Learned estimates of DFT results for materials that may not exist (not first-principles results)

Task: estimate the ML-HSE06 + SOC result for the In0.125Al0.875As0.625Sb0.375/In0.4375Al0.5625As heterojunction (substrate: InAs0.6875P0.3125(001)) (remark: this method failed a lab check).
Answer: valence-band edge of In0.125Al0.875As0.625Sb0.375 above that of In0.4375Al0.5625As 0.19 eV

Task: estimate the ML-r2SCAN result for ZrGe2 on ZnSe(001).
Answer: interface energy -0.24 J m⁻²